Task: estimate the ML-r2SCAN shifted to the HSE06 gap result for RaSc2In2O7 (space group P42/mnm).
Answer: static electronic birefringence 0.0153

Q: What does ML-r2SCAN+rVV10 shifted to the HSE06 gap give for Br$_7$ClZr$_3$ (space group P3m1, No. 156)?
A: The static electronic birefringence is 0.32.

Task: estimate the ML-r2SCAN shifted to the HSE06 gap + spin-orbit coupling result for I$_5$PaRb$_2$S (space group I4mm, No. 107).
Answer: static electronic birefringence 0.0178

Q: What does ML-r2SCAN+rVV10 shifted to the HSE06 gap give for Be13H15Cl2NO2 (space group P-1)?
A: The static electronic birefringence is 0.059.

Q: What does ML-r2SCAN+rVV10 shifted to the HSE06 gap give for Al9H7N7 (space group Pc)?
A: The static electronic birefringence is 0.046.

Q: What does ML-r2SCAN+U shifted to the HSE06 gap give for Ag$_2$Cl$_7$FeZn (space group Imma, No. 74)?
A: The static electronic birefringence is 0.057.

Task: estimate the ML-r2SCAN+rVV10 shifted to the HSE06 gap result for Cl$_4$H$_{10}$MnN$_2$Sb$_{10}$ (space group C2/c, No. 15).
Answer: static electronic birefringence 0.261

Q: What does ML-r2SCAN shifted to the HSE06 gap give for Zn10Pd4O25 (space group C2/m)?
A: The static electronic birefringence is 0.233.